Estimates, from a fitted model

Columns: ML-estimated bulk modulus [GPa]; ML-estimated Debye temperature [K]; ML-estimated volume per atom [Å³]
TlBiO2Cl 51 180 19.55
Mn0.6Dy0.4Pd2 145 300 16.16
DyIrB4 236 540 10.36
Mn2O 117 440 11.64
ZrCo4Sn2O10 175 490 11.21
Mg2.62Fe0.38O4 151 740 9.88
ErTeI (P3m1, trigonal) 22.3 150 36.9
Pt9P2 240 200 14.90
EuHo2Cu3S7 75 270 19.73
MoSnO3 53 310 14.15
GeCl2 19.2 180 26.0
CuSi2Ge3 83 370 18.88
Rb4Cr10Mo3O32 51 340 14.70
Fe0.75Ni1.25SiO4 (Fd-3m, cubic) 207 640 9.56
ordered Ca0.5Sr1.5O4Si 98 490 13.63
Sn6Ge 51 210 29.5
InCrTeO6 180 500 11.33
Ni4S6.1Zn5.9 82 320 16.52
RbTe2Fe (I4/mcm, tetragonal) 18.7 150 33.9
Re3Hf 285 300 16.10
NiF 104 390 10.88
Zr0.05Si0.95O2 50 600 13.37
CuIr3 284 370 13.64
RbEu(FeN)4 89 380 14.16
Er2NiB4Ge2 147 440 12.93
K3NbSe4 (I-43m, cubic) 17.3 150 32.3
Fe6Co2Mo9S26 80 350 17.03
CrCoPd 171 390 12.99
EuFe6 104 330 14.50
Ag2CuF4 58 210 13.18
CdFe2S4 (Fd-3m, cubic) 63 270 20.3
RbMgH3N2 28.4 350 13.00